# Predictions of a model fitted to DFT for real and hypothetical materials (not first-principles results)

With ML-HSE, we obtain for a F$_{\mathrm{O}}$ center in CuNb$_{3}$O$_{8}$ in P2$_{1}$/c (remark: further charges may be stable) an ε(0/-) − E$_{v}$ of 1.49 eV.

With ML-HSE, we obtain for an Y$_{\mathrm{i}}$ center in yttrium oxyfluoride (YOF) in R-3m (remark: further charges may be stable) an ε(0/-) − E$_{v}$ of 6.00 eV.

Calculations on Ca on Bi's site in Bi2O3 in Ia-3 with ML-PBE0 (remark: further charges may be stable) yield an ε(0/-) − E$_{v}$ of 0.53 eV.

With ML-HSE, we obtain for a Bi$_{\mathrm{Se}}$ center in Cu$_{2}$CdGeTe$_{2}$Se$_{2}$ in C2 (remark: further charges may be stable) an ε(0/-) − E$_{v}$ of 0.36 eV.

Calculations on a Mn$_{\mathrm{O}}$ center in lanthana (La$_{2}$O$_{3}$) in Ia-3 with ML-HSE (remark: further charges may be stable) yield an ε(0/-) − E$_{v}$ of 3.78 eV.

With ML-DD-RSH-CAM, we obtain for a V$_{\mathrm{S}}$ center in Lu$_{2}$MgS$_{4}$ in I4/mcm (remark: further charges may be stable) an ε(0/-) − E$_{v}$ of 3.56 eV.

Calculations on Nb on Zr's site in ZrO2 in C2/m with ML-HSE (remark: further charges may be stable) yield an ε(0/-) − E$_{v}$ of 4.97 eV.

With ML-r2SCAN+rVV10 with HSE06 band edges, we obtain for a Mo$_{\mathrm{Nb}}$ center in Ag$_{3}$NbSe$_{2}$S$_{2}$ in Cmm2 (remark: further charges may be stable) an ε(0/-) − E$_{v}$ of 1.92 eV.

With ML-r2SCAN with HSE06 band edges, we obtain for Te on Bi's site in SrBi2TiO6 in R3 (remark: further charges may be stable) an ε(0/-) − E$_{v}$ of 2.96 eV.

With ML-DD-RSH-CAM, we obtain for a V$_{\mathrm{O}}$ center in Ba$_{3}$Ge$_{4}$O$_{6}$ in P-1 (remark: further charges may be stable) an ε(0/-) − E$_{v}$ of 1.49 eV.

Calculations on a N$_{\mathrm{O}}$ center in BaMo$_{4}$O$_{8}$(PO$_{4}$)$_{2}$ in I-42m with ML-HSE (remark: further charges may be stable) yield an ε(0/-) − E$_{v}$ of 1.88 eV.

Calculations on a N$_{\mathrm{O}}$ center in ordered Zr$_{0.5}$Ti$_{0.5}$O$_{2}$ in I4$_{1}$md with ML-r2SCAN with HSE06 band edges (remark: further charges may be stable) yield an ε(0/-) − E$_{v}$ of 1.40 eV.

Calculations on a N$_{\mathrm{O}}$ center in C$_{8}$H$_{8}$O$_{2}$ in P2$_{1}$/c with ML-r2SCAN+rVV10 with HSE06 band edges (remark: further charges may be stable) yield an ε(0/-) − E$_{v}$ of 2.06 eV.

Calculations on an Y$_{\mathrm{Ga}}$ center in gallium arsenide (GaAs) in F-43m with ML-r2SCAN with HSE06 band edges (remark: further charges may be stable) yield an ε(0/-) − E$_{v}$ of 1.70 eV.

With ML-HSE, we obtain for a Ge$_{\mathrm{Te}}$ center in CaTiTeO$_{6}$ in P312 (remark: further charges may be stable) an ε(0/-) − E$_{v}$ of 1.25 eV.

With ML-r2SCAN+rVV10 with HSE06 band edges, we obtain for a Si$_{\mathrm{Er}}$ center in Er$_{3}$CuSi$_{3}$As$_{2}$S$_{9}$ in P1 (remark: further charges may be stable; 4f levels left out) an ε(0/-) − E$_{v}$ of 1.11 eV.